# Neural-network predictions for materials that may not exist (not calculations)

When Ca6BeCd2As3P3 (Cmc21) is calculated with ML-r2SCAN, the vibrational free energy (50 K) is 34.1 meV/atom. We ran ML-r2SCAN+U on monoclinic Na2CoO2 (sodium cobalt oxide) (P21/c) and found that its vibrational free energy (50 K) is 50.3 meV/atom. We ran ML-r2SCAN on monoclinic Cu3Ga3PoTe3S2 (Cc) and found that its vibrational free energy (50 K) is 26.4 meV/atom. When cubic Ag4SO4W (P213) is calculated with ML-r2SCAN, the vibrational free energy (50 K) is 45.2 meV/atom. We ran ML-r2SCAN+rVV10 on monoclinic CdAs2O4 (P21/c) and found that its vibrational free energy (50 K) is 60.5 meV/atom. When monoclinic MnS3 (manganese sulfide) (C2/m) is calculated with ML-r2SCAN+rVV10, the vibrational free energy (50 K) is 46.9 meV/atom. We ran ML-r2SCAN on tetragonal intermetallic Y3ScAg2 (P4/mmm) and found that its vibrational free energy (50 K) is 19.6 meV/atom. We ran ML-r2SCAN+rVV10 on Ba3Te2Se (I4/mmm) and found that its vibrational free energy (50 K) is 13.8 meV/atom. We ran ML-r2SCAN on monoclinic Ag3Ga4KSe5S3 (Cc) and found that its vibrational free energy (50 K) is 27.6 meV/atom. When rhombohedral Cs3Er2Cl9 (cesium erbium chloride) (R-3c) is calculated with ML-r2SCAN+rVV10, the vibrational free energy (50 K) is 21.8 meV/atom. When orthorhombic VO2F (Pcca) is calculated with ML-r2SCAN, the vibrational free energy (50 K) is 74.4 meV/atom. We ran ML-r2SCAN on hexagonal RbZnCO3F (P-6c2) and found that its vibrational free energy (50 K) is 80.3 meV/atom.